- Sc₂(CN₂)₃ in R3̄c, #167, Te on the N site: ML-r2SCAN with HSE06 band edges (remark: further charges may be stable) E(+/0) - E_VBM 2.92 eV
- LiAsF6 in R-3, S on F's site: ML-r2SCAN with HSE06 band edges (remark: further charges may be stable) E(+/0) - E_VBM 3.83 eV